Learned estimates of DFT results for materials that may not exist (not simulated directly)

We ran ML-r2SCAN+rVV10 shifted to the HSE06 gap on Ga2MnSeS3 (space group P1) and found that its refractive index n (λ = 589 nm) is 2.47.

We ran ML-r2SCAN+rVV10 shifted to the HSE06 gap on BiBaCa2Sb (space group Pmmn) and found that its refractive index n (λ = 589 nm) is 3.99.

We ran ML-r2SCAN shifted to the HSE06 gap on KNa2PS4 (space group I-42m) and found that its refractive index n (λ = 589 nm) is 2.00.

We ran ML-r2SCAN+rVV10 shifted to the HSE06 gap on HgSnS (space group R3m) and found that its refractive index n (λ = 589 nm) is 3.60.

We ran ML-r2SCAN shifted to the HSE06 gap on Hf3Nd2O8Br2 (space group Cm) and found that its refractive index n (λ = 589 nm) is 2.05.

We ran ML-r2SCAN shifted to the HSE06 gap on CaGeF6 (space group R-3m) and found that its refractive index n (λ = 589 nm) is 1.44.

We ran ML-r2SCAN+rVV10 shifted to the HSE06 gap on C8H9BCuF6N4 (space group P4/nbm) and found that its refractive index n (λ = 589 nm) is 1.62.

We ran ML-r2SCAN shifted to the HSE06 gap on LiZn2BO4 (space group Pc) and found that its refractive index n (λ = 589 nm) is 1.79.

When SnK2O3 (space group C2/c) is calculated with ML-r2SCAN shifted to the HSE06 gap, the refractive index n (λ = 589 nm) is 1.75.

We ran ML-r2SCAN shifted to the HSE06 gap on Sr5Al3O9Cl (space group C2221) and found that its refractive index n (λ = 589 nm) is 1.76.

We ran ML-r2SCAN shifted to the HSE06 gap on RuLiO2 (space group P2/m) and found that its refractive index n (λ = 589 nm) is 3.32.

When Fr2CsF6 (space group I4/mmm) is calculated with ML-r2SCAN shifted to the HSE06 gap, the refractive index n (λ = 589 nm) is 1.65.